{"compound": "O4SrTb2", "space_group": "Pnma", "method": "ML-r2SCAN meta-GGA", "electronic permittivity": 3.9}
{"compound": "FeGaF5·2H2O", "space_group": "Imma", "method": "ML-HSE06 hybrid DFT", "electronic permittivity": 2.1}
{"compound": "Fe3O3(OH)3·H2O", "space_group": "P1", "method": "ML-PBEsol+U, on the structure from r2SCAN+U", "electronic permittivity": 5.5}
{"compound": "Ni2O3 (nickelic oxide)", "space_group": "Fddd", "method": "ML-HSE06 hybrid DFT", "electronic permittivity": 7.0}
{"compound": "Cu2Rb2S4Zr", "space_group": "C2/m", "method": "ML-r2SCAN meta-GGA", "electronic permittivity by r2SCAN": 7.0}
{"compound": "BaYCuS3", "space_group": "Cmcm", "method": "ML-r2SCAN meta-GGA", "electronic permittivity by r2SCAN": 6.0}
{"compound": "Bi6O12Pb", "space_group": "P-1", "method": "ML-r2SCAN meta-GGA", "electronic permittivity": 6.4}
{"compound": "Be2K2O5Rb4", "space_group": "P21/c", "method": "ML-HSE06 hybrid DFT", "electronic permittivity": 2.6}